These calculated values have been blurred a little, so none is exact

- alpha-quartz SiO2, defect pair of the H interstitial and Si-site As (H_i–As_Si): approximate DFT-HSE06 binding energy E_b for neutral defects (> 0 is attractive) 4.38 eV
- GaAs, defect pair of an As-site vacancy and Ga-site Mg (VAs–MgGa): approximate DFT-HSE06 (0/-1) thermodynamic transition level below the conduction band edge 0.84 eV
- 4H-SiC, defect pair of a Si antisite on the C site and a C antisite on the Si site (SiC–CSi): approximate DFT-HSE06 binding energy E_b for (C_Si-Si_C)^• from C_Si^× + Si_C^• (> 0 is attractive) 2.35 eV
- ordered Hf0.5Zr0.5O2 [Pc], defect pair of a Hf-site vacancy and Hf-site Si (VHf–SiHf), alloy in an ordered configuration: approximate DFT-HSE06 (remark: the host may rearrange around Si_Hf–v_Hf(0); the host may rearrange around Si_Hf–v_Hf(-1)) (0/-1) thermodynamic transition level above the valence band edge 2.53 eV
- monoclinic HfO2 [P21/c], defect pair of an O-site vacancy and Hf-site Y (VO–YHf): approximate DFT-HSE06 binding energy E_b for (Y_Hf-V_O)′ from Y_Hf′ + V_O^× (> 0 is attractive) 0.23 eV
- 2H-WSe2 [P63/mmc], defect pair of the H interstitial and Se-site O (H_i–O_Se): approximate DFT-HSE06 binding energy E_b for neutral defects (> 0 is attractive) 0.11 eV
- ZnO, defect pair of a Zn-site vacancy and Zn-site Si (VZn–SiZn): approximate DFT-HSE06 binding energy E_b for (Si_Zn-V_Zn)^• from Si_Zn^•• + V_Zn′ (> 0 is attractive) 1.72 eV
- anatase TiO2, diffusion of interstitial Sb, +5 charge state: approximate DFT-HSE06 (remark: In r2SCAN a form with the displaced host atom further from the guest, or the host further rearranged, lies up to 0.4 eV below the lowest compact form) ΔE_m for 3D migration 2.51 eV
- cubic Y2O3 [Ia-3], defect pair of Y-site Si and Y-site Ca (SiY–CaY): approximate DFT-HSE06 (+1/0) thermodynamic transition level above the valence band edge 1.19 eV
- beta-Si3N4 [P63/m], Al on Si's site next to Si on N's site: approximate DFT-HSE06 binding energy E_b for Fermi level in the middle of the gap (> 0 is attractive) -0.31 eV
- GaN, defect pair of N-site O and Ga-site Be (ON–BeGa): approximate DFT-HSE06 binding energy E_b for Fermi level at the conduction band minimum (> 0 is attractive) 1.24 eV
- corundum (Al2O3), defect pair of Al-site Ga and O-site C (GaAl–CO): approximate DFT-HSE06 (0/-1) thermodynamic transition level above the valence band edge 3.13 eV
- bixbyite In2O3 [Ia-3], defect pair of In-site Hf and In-site Al (HfIn–AlIn): approximate DFT-HSE06 binding energy E_b for (Al_In-Hf_In)^• from Al_In^× + Hf_In^• (> 0 is attractive) -0.54 eV
- monoclinic Ga2O3, defect pair of Ga-site Zr and Ga-site Fe (ZrGa–FeGa): approximate DFT-HSE06 (+1/0) thermodynamic transition level above the valence band edge 3.51 eV
- hexagonal BN, defect pair of the H interstitial and B-site Be (H_i–Be_B): approximate DFT-HSE06 binding energy E_b for Fermi level in the middle of the gap (> 0 is attractive) 1.92 eV
- AlN, defect pair of the H interstitial and Al-site Hf (H_i–Hf_Al): approximate DFT-HSE06 (remark: at or just beyond a band edge in HSE06) (-1/-2) thermodynamic transition level above the valence band edge 5.42 eV